CsRbHf6Sc2O16 [No. 8] (300 K) was studied in ML-DFT-r2SCAN, where its isotopically pure κph equals 5 W m⁻¹ K⁻¹. Sr3SeS2 [P-3m1] (at 300 K) was studied in ML-r2SCAN+rVV10, where its isotopically pure κph equals 8 W m⁻¹ K⁻¹. Within ML-DFT-r2SCAN, Si3SbN5 [No. 167] (temperature: 300) is found to have a mean κ_lat at room temperature with no phonon–isotope scattering (r2SCAN phonon BTE) of 40 W m⁻¹ K⁻¹. Within ML-DFT-r2SCAN, ScFeTe3O9 [No. 8] (300 K) is found to have an isotopically pure κph of 2.6 W m⁻¹ K⁻¹. Co4Sn2O7(O3) [Imm2] was studied in ML-DFT-r2SCAN, where its mean κ_lat at room temperature with no phonon–isotope scattering (r2SCAN phonon BTE) equals 18 W m⁻¹ K⁻¹. Li4SnGe2S6 [C2] was studied in ML-DFT-r2SCAN, where its mean κ_lat at room temperature with no phonon–isotope scattering (r2SCAN phonon BTE) equals 1.2 W m⁻¹ K⁻¹. Ga2O2(CN2) [No. 164] (300 K) was studied in ML-DFT-r2SCAN, where its isotopically pure κph equals 10 W m⁻¹ K⁻¹. Within ML-DFT-r2SCAN, Ba2OsO2Se2 [No. 12] (300 K) is found to have an isotopically pure κph of 5 W m⁻¹ K⁻¹.